the (0001) CuB₂S surface [R3̄m] was studied in ML-DFT (r2SCAN), where its ionization potential equals 5.3 eV.

the (010) TlAgSc₂S₄ surface [Cmcm] was studied in ML-DFT (r2SCAN), where its ionization potential equals 4.6 eV.

Within ML-r2SCAN+rVV10, the (201̄) PdSiSe₃ surface [C2/m] is found to have an ionization potential of 5.8 eV.

the (100) Mg₂CdTeS₂ surface [Cmc2₁] was studied in ML-DFT (r2SCAN), where its ionization potential equals 6.4 eV.